| Crystal | Method | Free energy change per solute atom on segregation from the bulk to grain boundaries [eV] |
|---|---|---|
| Li-doped Ag at 600 K | ML-DFT (r2SCAN) | -0.09 |
| Ba-doped Mo at 500 K | ML-DFT (r2SCAN) | -2.56 |
| Pd-doped Ti at 750 K | ML-DFT (r2SCAN) | -0.32 |
| Y-doped Pt at 450 K | ML-DFT (r2SCAN) | -0.76 |
| Hg-doped Ag at 500 K | ML-DFT (r2SCAN) | -0.14 |
| Zn-doped Ru at 550 K | ML-DFT (r2SCAN) | -0.47 |
| Ti-doped Cu at 450 K | ML-DFT (r2SCAN) | -0.46 |
| O-doped Ti at 850 K | ML-DFT (r2SCAN) | -0.07 |
| Na in Ag at 700 K | ML-DFT (r2SCAN) | -0.24 |
| Rh-doped Ni at 600 K | ML-DFT (r2SCAN) | -0.25 |
| Y in Cu at 750 K | ML-DFT (r2SCAN) | -1.42 |
| Sc-doped Au at 450 K | ML-DFT (r2SCAN) | -0.18 |
| Bi in Co at 900 K | ML-DFT (r2SCAN) | -1.05 |
| Hg-doped Cu at 400 K | ML-DFT (r2SCAN) | -0.55 |
| Ta-doped Al at 700 K | ML-DFT (r2SCAN) | -0.31 |
| Zn in Al at 450 K | ML-DFT (r2SCAN) | -0.16 |